{"formula": "Y2Ge3Bi3", "sg": "Pmmm", "xc": "ML-r²SCAN+rVV10", "D_calc [g/cm^3]": 8.63}
{"formula": "Zn4YBa", "sg": "F-43m", "xc": "ML-r²SCAN", "D_calc [g/cm^3]": 6.22}